1. AgC$_{2}$N$_{2}$H$_{2}$S$_{2}$Br in bilayer form: ML-r2SCAN+rVV10 (remark: this method failed a lab check) work of separation 0.286 J/m²
2. HfZrSe$_{4}$ in bilayer form: ML-r2SCAN+rVV10 (remark: this method failed a lab check) work of separation 0.285 J/m²
3. CrCu$_{2}$S$_{4}$ in bilayer form: ML-r2SCAN+rVV10 (remark: this method failed a lab check) work of separation 0.321 J/m²
4. bilayer WS2: ML-r2SCAN+rVV10 (remark: this method failed a lab check) work of separation 0.344 J/m²
5. CaNiAs$_{2}$Se$_{6}$ in bilayer form: ML-r2SCAN+rVV10 (remark: this method failed a lab check) work of separation 0.277 J/m²
6. PtI$_{4}$ in bilayer form: ML-r2SCAN+rVV10 (remark: this method failed a lab check) work of separation 0.267 J/m²
7. HfTeS$_{4}$ in bilayer form: ML-r2SCAN+rVV10 (remark: this method failed a lab check) work of separation 0.256 J/m²
8. InSe in bilayer form: ML-r2SCAN+rVV10 (remark: this method failed a lab check) work of separation 0.240 J/m²